Crystal	Symmetry	Case	Method	Remark	Result
W3Mo3Ta4ThSe9S11	Cm	-	ML-rev-vdW-DF2	-	energy of formation -0.97 eV/atom
VGaBa2O6	Fm-3m	-	ML-DFT-r2SCAN	-	bulk modulus 170 GPa
Ru2SbTe3(010) slab	Pc	-	ML-RPBE	-	adsorption energy of N by RPBE 1.50 eV
NaSi2N3	P3_1	-	ML-DFT-r2SCAN	-	mean electron mass 0.47 m_e
Yb4TlGa2Al	R-3m	-	ML-DFT-r2SCAN	-	plasma frequency 3.77 eV
NbAu2/GaP(110) stack	-	-	ML-DFT-r2SCAN	-	interface energy 1.16 J/m²
1L TiS3/Mo(111)	-	-	ML-r²SCAN+rVV10 with HSE06 band edges	this method failed a lab check	electron barrier 0.05 eV
Cr2InNa3S6	C2/m	-	ML-DFT-r2SCAN	-	mean electron mass 2.37 m_e
crystalline RhW/a-HfSiO4 gate stack	-	-	ML-DFT-r2SCAN	a learned potential made the glass; this method failed a lab check	effective work function 4.66 eV
1L ZrS3/Pb(111)	-	-	ML-r²SCAN+rVV10 with HSE06 band edges	this method failed a lab check	electron barrier 0.06 eV
1L BiOBr/WSi2(110)	-	-	ML-r²SCAN+rVV10 with HSE06 band edges	this method failed a lab check	electron barrier -0.56 eV
Hf3La2O9	P-1	-	ML-r²SCAN0	-	energy of formation -3.87 eV/atom
VGaO4	P-1	neutral O vacancy, O-rich	ML-r²SCAN+U	-	defect formation energy 4.19 eV
NbAsO5	P4/nmm	-	ML-GW (G₀W₀@r²SCAN)	-	predicted band gap 5.02 eV
Ca4AlAg3Ge8IrAu3	R3	-	ML-DFT-r2SCAN	-	energy of formation -0.40 eV/atom
Au2SrS2	I4_1/amd	Li incorporated on the Sr sublattice	ML-r²SCAN+rVV10 with HSE06 band edges	further charges may be stable	transition level above valence band (+1/0) 0.01 eV